The following values are all machine-learning estimates of the named functional's results, rather than calculations or measurements. Some random noise has been added.

According to ML-predicted HSE06, the binding energy for a complex of the S-on-Si substitution and the Ag interstitial at nearest-neighbour separation in SiGe (F-43m) (remark: all defects neutral) equals 0.97 eV.
The ML-predicted r2SCAN prediction for the work of separation (relaxed, with the impurity staying on whichever surface gives the lower energy) of the interface between Fe(110) and BaO-ended BaSnO3(001) (cubic perovskite structure) containing S at a dose of 1.3e15 cm^-2 (remark: not checked against measurements) is 0.1 J/m².
We report the ML-predicted HSE06 neutral-interstitial binding energy for a vacancy whose nearest neighbours include three B in silicon with interstitial Li attached as 2.4 eV.
As for Ni3Ge on Si(110) with Se on a host lattice site at the interface (remark: an idealized interface), the bulk-to-interface segregation energy with ML-predicted r2SCAN comes out at -1.8 eV.
This section concerns one N atom in place of a host O atom in the first coordination shell of the Nb_i defect in La2O3, whose complex binding energy (sum of the two neutral formation energies minus that of the neutral pair) in ML-predicted HSE06 is about 4.32 eV.
We report the ML-predicted r2SCAN segregation energy (negative when the best interface site is more stable than a site inside the semiconductor) for the Al_Si substitutional defect at the buried interface of V3Ge-covered Si(111) (remark: an idealized interface) as about -1.3 eV.
In the case of Be on a host lattice site at the SiGe(110) face beneath a layer of RhGe (remark: an idealized interface), the dopant segregation energy from ML-predicted r2SCAN is -0.67 eV.
